formula; space group; functional; remark; result
La5Ru2Pd; I4/mcm; ML-r2SCAN meta-GGA; -; reflectance at 550 nm 60.1 %
AgMgGaSe3; Cc; ML-HSE06 hybrid DFT; -; estimated lowest direct bandgap 1.77 eV
Zr9Ga12Si6Ir3Ru8; Cmcm; ML-r2SCAN meta-GGA; -; CIE L* 76.2
Mg2CoTaO6; P21/m; ML-r2SCAN meta-GGA; -; magnon bandwidth 49 meV
amorphous Si0.352B0.066C0.582:H (9 at.% H, 2.272 g/cm3); -; ML-r2SCAN+rVV10; "a learned potential made the glass; the potential biases the coordination"; average coordination number 3.7
cubic TiW(110) [bcc (110)] grown on trigonal MgBe2N2(0001); -; ML-r2SCAN+rVV10; -; shortest interatomic distance across the interface 2.17 Å
MgAs4; P41212; ML-r2SCAN meta-GGA; -; normal-incidence reflectivity from ε∞ 0.291
Sr3CaMg2Sn4Au4; C2/m; ML-r2SCAN meta-GGA; -; minimum plasma energy ħω_p 2.35 eV
Hf2Zr3Nb2; C2/m; ML-r2SCAN meta-GGA; -; stiffness matrix element C13 85 GPa
Cs2ReBr2Cl4; C2/m; ML-r2SCAN+rVV10; -; E(next same-spin CB) − E(lowest CB) 0.03 eV
BaAg2; I4/mmm; ML-r2SCAN+rVV10; -; interband ε2 at 3 eV 4.22
Ag2WSe4; I-42m; ML-r2SCAN+rVV10 and r2SCAN; -; electron polaron effective mass 1.24 m_0